Surrogate-model predictions for possibly hypothetical materials (not first-principles results)

Within ML-r²SCAN, oxygen in platinum at 400 K is found to have a free energy of grain boundary segregation of -0.59 eV.
amorphous Si67Hf26N7 oxide was studied in ML-r²SCAN (remark: a learned potential made the glass), where its ε(0) equals 6.25.
Within ML-r²SCAN, an amorphous SiO₂/HfO₂ stack with an oxide layer whose cations are 75% niobium and 25% indium (remark: a learned potential made the glass; this method failed a lab check; the HfO2 is largely crystalline) is found to have a threshold voltage shift of -0.177 V.
Within ML-HSE06 + SOC, an In₀.₂₅Al₀.₁₈₇₅Ga₀.₅₆₂₅N/AlGaN (75% Al) heterostructure (substrate: AlN(0001)) (remark: this method failed a lab check) is found to have a conduction band offset ΔE_c (positive if lower in In₀.₂₅Al₀.₁₈₇₅Ga₀.₅₆₂₅N) of 1.48 eV.
Within ML-r²SCAN, CaGd₃Mg₂GaO₉ (Pnma) (for T = 300 K) is found to have an isotopically pure κ_ph of 3.5 W/(m·K).
RbH2P3O9 (P1) was studied in ML-r²SCAN, where its hole mass equals 17.9 m_0.
Cs₂Ge₂Te₅ (C2/c) (for T = 300 K) was studied in ML-r²SCAN+rVV10, where its isotopically pure κ_ph equals 0.246 W/(m·K).
Within ML-r²SCAN, the BaMo₃Ge₂C₂(110) surface (Amm2) is found to have an O adsorption energy (r2SCAN) of -1.57 eV.
Within ML-r²SCAN+rVV10, bismuth selenide monolayer on a gold(100) electrode is found to have an unrelaxed W_sep of 0.76 J/m2.
Fr₂Cs₄Rb₃Gd₃Br₁₈ (Pbcn) was studied in ML-r²SCAN+rVV10, where its predicted VBM–CBM gap equals 3.46 eV.
A neutral O vacancy (VO) in scandium tantalate (C2/c) (in the oxygen-rich limit) was studied in ML-r²SCAN, where its formation enthalpy equals 6.25 eV.
the YSb₅O₁₂(101̄1) surface (R3̄m) was studied in ML-r²SCAN, where its VBM depth below vacuum equals 6.20 eV.
The (101) surface of Mg2SnSiP4 (I-4) was studied in ML-RPBE, where its CO adsorption energy (RPBE) equals -0.54 eV.
the Sr₁₂Bi₃Ir₂Pt₆(101̄0) surface (P6₃mc) was studied in ML-r²SCAN+rVV10, where its γ_surf equals 0.78 J/m2.
Within ML-r²SCAN, amorphous Ge72Al28 oxynitride with 37% N (remark: a learned potential made the glass) is found to have a form. energy of -1.74 eV/atom.
Within ML-r²SCAN, CaMg₂(PO₄)₂ (P3̄) is found to have a predicted VBM–CBM gap of 5.67 eV.